A fitted model's guesses for real and hypothetical materials.

Compound  Symmetry  System  Method  Remark  Result
CoTiW₂S₆  P6̄m2  -  ML-r²SCAN+rVV10  -  enthalpy of formation -0.97 eV per atom
EuSiSe  Cmcm  (0 4 1) face  ML-r²SCAN+rVV10  -  workfunction 3.81 eV
CaF₂ (111)/Li (110) interface  -  -  ML-r²SCAN+rVV10 with HSE06 band edges  -  Schottky barrier to the conduction band 1.76 eV
ordered WSe₀.₅S₁.₅  Cc  -  ML-r²SCAN+U and PBEsol+U  -  ion-clamped dielectric constant 11.7
RbKCdF₄  R3̄m  interstitial F (Fᵢ), under the most favorable growth conditions for the defect  ML-r²SCAN with HSE06 band edges  further charges may be stable  formation energy with the Fermi level at midgap 0.17 eV
amorphous In51Sb49 oxide  -  -  ML-r²SCAN  a learned potential made the glass  εs 15.5
Sr3Ca3As4O16  Cm  (010) surface  ML-LDA  -  ionization potential (IP) 6.50 eV
Se3Ge2Cu4  Immm  (010) surface  ML-r²SCAN  -  specific surface energy 0.23 J m-2
Cu (110)/1L SnSe₂ junction  -  -  ML-r²SCAN+rVV10  -  work of adhesion W_adh for rigid separation 3.69 J m-2
amorphous Si-Zr-B-O (cation ratio Si:Zr:B = 63:27:10)  -  -  ML-r²SCAN+rVV10  a learned potential made the glass  ΔEf -3.08 eV per atom
CeTh2O6  P-3m1  -  ML-r²SCAN0  without LO-TO splitting  highest phonon wavenumber at q = 0 (without LO–TO splitting) 577 cm^-1
La₃AlO₆  Cmc2₁  -  ML-r²SCAN+rVV10  -  modulus of rigidity 51 GPa
La₃Ni₂As₂N₃  I4/mmm  neutral N vacancy (VN), μ_N at the N-rich limit  ML-r²SCAN  -  E_f 1.24 eV
face-centered cubic Pd  -  dilute solid solution of titanium  ML-r²SCAN  -  impurity solution energy relative to its pure element -3.23 eV
amorphous B₃₈.₄Si₅.₂O₃₂.₇N₂₃.₇  -  -  ML-r²SCAN  a learned potential made the glass  εs 4.39
PbZr₀.₂₅Sn₀.₇₅O₃/KNbO₃ on PrScO₃(001)  -  -  an ML model of a dielectric-dependent hybrid+SOC  this method failed a lab check  conduction band offset Ec(KNbO₃) − Ec(PbZr₀.₂₅Sn₀.₇₅O₃) -1.08 eV
CdSiAs2  I-42d  neutral Cd vacancy, Cd-rich  ML-r²SCAN  -  E_f 2.29 eV
VNiZn  I4mm  -  ML-r²SCAN  -  ωp 3.87 eV
amorphous As57La43 oxynitride with 33% N  -  -  an ML model of a learned potential  -  ρ_mass 5.24 g/cm3
La₂Sn₅/AlN (0001̄) interface  -  -  ML-r²SCAN with HSE06 band edges  this method failed a lab check  Schottky barrier to the conduction band 2.97 eV
C12H14N2O2S2  P-1  (111) surface  ML-r²SCAN+rVV10  -  specific surface energy 0.14 J m-2
Ba₂MnTaO₆  Pnma  neutral O vacancy (VO), μ_O at the O-rich limit  ML-r²SCAN  -  E_f 4.11 eV
amorphous Ge28P9Se44Te19  -  -  ML-r²SCAN+rVV10  a learned potential made the glass  mass density ρm 4.46 g/cm3
SrSi₇N₁₀  Pc  Hf-for-Si substitution (HfSi), under the most favorable growth conditions for the defect  ML-r²SCAN with HSE06 band edges  further charges may be stable  formation energy with the Fermi level at midgap 1.65 eV